{"formula": "Rb2ZrU2S3O3", "sg": "Fmm2", "case": "(113) surface", "xc": "ML-r2SCAN+rVV10", "work function [eV]": 2.48}
{"formula": "Th2C2Se", "sg": "No. 15", "case": "(10-1) slab", "xc": "ML-r2SCAN", "surface energy [J/m2]": 0.93}
{"formula": "Ce2BrCl5", "sg": "Pm", "xc": "ML-r2SCAN+U+rVV10 and HSE06", "electronic permittivity": 3.45}
{"formula": "Al2Cr2In6GaIrO18", "sg": "P-1", "xc": "ML-r2SCAN and HSE06", "electronic permittivity": 4.49}
{"formula": "InAu4Ca2Ge3", "sg": "No. 115", "xc": "ML-r2SCAN", "predicted band gap [eV]": 0.00}
{"formula": "SrGaTaO5", "sg": "C2/c", "xc": "ML-r2SCAN", "hole mass [m_e]": 2.93}
{"formula": "amorphous As16In12Se72", "xc": "ML-r2SCAN+rVV10", "remark": "a learned potential made the glass", "formation energy [eV/atom]": -0.14}
{"formula": "Sr3Ti3Au", "sg": "Cmcm", "xc": "ML-r2SCAN", "plasma frequency [eV]": 1.61}